## Zr3O (I-4)
ML-r2SCAN results
lightness (L*): 79

## rhombohedral LaY$_{2}$Ir$_{7}$Cu$_{2}$ (R$\bar{3}$m)
ML-r2SCAN results
lightness (L*): 84

## tetragonal Hf$_{8}$O$_{2}$N (I4$_{1}$/amd)
ML-r2SCAN results
lightness (L*): 76

## Si2FeGe (P4/mmm)
ML-r2SCAN results
lightness (L*): 79

## hexagonal SrNi$_{2}$Sn$_{5}$Sb$_{8}$ (P6$_{3}$/mcm)
ML-r2SCAN results
lightness (L*): 84

## orthorhombic V$_{5}$MnRu$_{6}$ (Cmmm)
ML-r2SCAN results
lightness (L*): 83

## orthorhombic SrCrGe$_{3}$Pt$_{11}$ (P2$_{1}$2$_{1}$2$_{1}$)
ML-r2SCAN results
lightness (L*): 80

## tetragonal WMo$_{14}$Al (P4/mmm)
ML-r2SCAN results
lightness (L*): 82